Output of a DFT surrogate for possibly hypothetical materials.

ML-DFT (r2SCAN) run on Nb6FeCu (space group I4/mmm) finished: ħω_p = 4.11 eV
ML-r²SCAN+rVV10 with HSE06 band edges run on zinc selenide (110)/RbHoSe2 (10-14) heterostructure (remark: 4f levels left out) finished: valence band offset (ZnSe relative to RbHoSe2) = -0.24 eV
ML-r²SCAN+rVV10 run on Ba4Y7P15I2Br12 (space group P-1), at 300 K finished: κL (isotopically pure) = 0.90 W/m·K
ML-DFT (r2SCAN) run on a-Ni–Al (86 at.% Ni and 14 at.% Al) (remark: a learned potential made the glass; the modulus is about 15% above a fully relaxed glass's) finished: elastic modulus (E) = 127 GPa